ScGe₂(010) (Cmcm) grown on Sr₃SiO₅(100) (P4/ncc)
functional: ML-r2SCAN+rVV10
remark: this method failed a lab check
work of separation per unit area: 1.08 J/m²

monoclinic Ba₂Ti₄O₉F₂ [C2/m, monoclinic], point defect N_O
functional: ML-DD-RSH-CAM
remark: further charges may be stable
(1+/0) level relative to the valence band maximum: 1.33 eV

hexagonal zirconium [P6/mmm, hexagonal], Al at infinite dilution
functional: ML-r2SCAN meta-GGA
enthalpy of dissolution of the solute from its elemental form: -0.75 eV

orthorhombic Cs₃Rb₉Tl₄C₂₀ [Imma, orthorhombic]
functional: ML-r2SCAN meta-GGA
modulus of rigidity (G): 10.2 GPa